Machine-learning estimates, not calculations

tetragonal SrCu₂O₂ (100) with a rhombohedral AgScO₂ (0001) overlayer was studied in ML-predicted r2SCAN+rVV10, where its separation work equals 1.65 J/m^2. Within ML-predicted r2SCAN+rVV10, rutile-type RuO₂ (100) with a face-centered cubic Pt (110) overlayer is found to have a separation work of 2.16 J/m^2. trigonal BaSb₂O₆ (112̄0) with a tetragonal SnO₂ (101) overlayer was studied in ML-predicted r2SCAN+rVV10, where its separation work equals 1.47 J/m^2. tetragonal Ba₂CaWO₆ (101) with a hexagonal Al₅C₃N (0001) overlayer was studied in ML-predicted r2SCAN+rVV10, where its separation work equals 1.05 J/m^2.